CuAu(101) on B-ended TiB2(0001) (aluminium diboride structure); ML-r2SCAN+rVV10 (remark: this method failed a lab check); interfacial work of separation 3.24 J/m²
Pd(111)–Y-terminated YB$_{2}$(11$\bar{2}$1) (aluminium diboride type) interface; ML-r2SCAN+rVV10 (remark: this method failed a lab check); interfacial work of separation 3.70 J/m²
W(110) on BaO(001) (rock salt structure); ML-r2SCAN+rVV10 (remark: this method failed a lab check); interfacial work of separation 1.32 J/m²
Zr(0001)–Hf-terminated SrHfO$_{3}$(101) (orthorhombic perovskite type) interface; ML-r2SCAN+rVV10 (remark: this method failed a lab check); interfacial work of separation 2.02 J/m²
Ag(001)–Pt$_{2}$Si(112) (ThH2 type) interface; ML-r2SCAN+rVV10 (remark: this method failed a lab check); interfacial work of separation 2.40 J/m²
Tl(0001)–NaTaO$_{3}$(010) (orthorhombic perovskite type) interface; ML-r2SCAN+rVV10 (remark: this method failed a lab check); interfacial work of separation 0.40 J/m²
RuAl(110)–BaO(110) (rock salt type) interface; ML-r2SCAN+rVV10 (remark: this method failed a lab check); interfacial work of separation 1.38 J/m²
Ti(0001)–PbF$_{2}$(110) (fluorite type) interface; ML-r2SCAN+rVV10 (remark: this method failed a lab check); interfacial work of separation 3.16 J/m²
Nb(110)–BaWO$_{4}$(101) (scheelite type) interface; ML-r2SCAN+rVV10 (remark: this method failed a lab check); interfacial work of separation 0.80 J/m²
CuAu(101)–BaO-terminated BaTiO$_{3}$(001) (cubic perovskite type) interface; ML-r2SCAN+rVV10 (remark: this method failed a lab check); interfacial work of separation 0.64 J/m²
Ru(0001)–Y$_{2}$O$_{3}$(110) (bixbyite type) interface; ML-r2SCAN+rVV10 (remark: this method failed a lab check); interfacial work of separation 1.46 J/m²
Ag(111)–Ti-terminated TiB$_{2}$(0001) (aluminium diboride type) interface; ML-r2SCAN+rVV10 (remark: this method failed a lab check); interfacial work of separation 3.38 J/m²